Surrogate-model predictions

Task: estimate the surrogate HSE06 result for a complex of Ba substituting for Zr and a Si_Zr substitution in monoclinic ZrO2 (remark: shallow levels aren't counted).
Answer: +1/0 thermodynamic level (from VBM) 0.6 eV

Q: What does ML-predicted HSE06 give for the first-neighbour pair formed by an interstitial O atom and one Na atom in an interstitial position in zinc-blende SiGe (an ordered alloy)?
A: The binding energy (Fermi level at mid-gap) is 0.33 eV.